Crystal & Symmetry & System & Functional & E_surf [J m-2] \\
\hline
Ir3Lu3Sb8 & Immm & (100) facet & ML-r2SCAN meta-GGA & 0.72 \\
MoN3Na3 & Pc & (010) facet & ML-r2SCAN meta-GGA & 0.66 \\
HfSn2S6 & P-31m & (0001) surface & ML-r2SCAN+rVV10 & 0.12 \\
LiYAs2O7 & C2 & (010) surface & ML-r2SCAN meta-GGA & 0.90 \\
C3Ga2NTa8Zn2 & P2/m & (001) facet & ML-r2SCAN meta-GGA & 1.41 \\
SnH7C8O2F5 & P-1 & (101) facet & ML-r2SCAN+rVV10 & 0.14 \\
Au2Ga8Pd3 & Cmmm & (221) facet & ML-r2SCAN+rVV10 & 1.06 \\
Cl8Fr9O2Rb3 & P31m & (10-10) facet & ML-r2SCAN+rVV10 & 0.22 \\
TaVNb & P4/nmm & (100) surface & ML-r2SCAN meta-GGA & 2.52 \\
O24P6Sb2Ti3 & R3 & (11-20) facet & ML-r2SCAN meta-GGA & 0.82 \\
BaO6PtSr2 & P2_1/c & (22-1) facet & ML-r2SCAN+rVV10 & 0.93 \\
AuIn3N & Pm-3m & (211) facet & ML-r2SCAN meta-GGA & 0.58 \\
Pt2Si2Y & Fm-3m & (311) facet & ML-r2SCAN+rVV10 & 1.59 \\
O4SiZr & Pmmm & (001) facet & ML-r2SCAN meta-GGA & 0.91 \\
Zr3MoN5 & P63/mcm & (10-10) surface & ML-r2SCAN meta-GGA & 1.73 \\
Al2CaSn2 & P-3m1 & (11-20) facet & ML-r2SCAN meta-GGA & 0.64 \\